Formula; Symmetry; System; Theory; Remark; Result
DyCu3Al4O12; Im-3; -; ML-r2SCAN+U; -; effective mass (holes) 2.76 m_0
Tl3AsSe2; Immm; (010)-oriented surface; ML-RPBE; -; E_ads(H) from RPBE 0.34 eV
amorphous SiBN:H (51 at.% Si, 6 at.% B, 15 at.% N and 28 at.% H, ρ = 2.419 g/cm³); -; -; ML-DFT-r2SCAN; a learned potential made the glass; low-frequency dielectric constant 13.5
ordered FeSb0.5P0.5; R3m; -; ML-DFT-r2SCAN; -; estimated energy gap 0.00 eV
CsZnCuTe2; Cmme; -; ML-DFT-r2SCAN; -; high-frequency dielectric constant ε_∞ (r2SCAN) 5.68
amorphous Si23.9Al12.9O55.7N7.6; -; -; ML-DFT-r2SCAN; a learned potential made the glass; E_form -2.70 eV/atom
Zn6PdO8; Fm-3m; O diffusion via vacancies, ion charge: -2, path: the easiest; ML-r2SCAN on a learned potential's paths; -; migration barrier 1.38 eV
two-layer ScOBr slab; -; -; ML-r2SCAN+rVV10; this method failed a lab check; work of adhesion 0.213 J m⁻²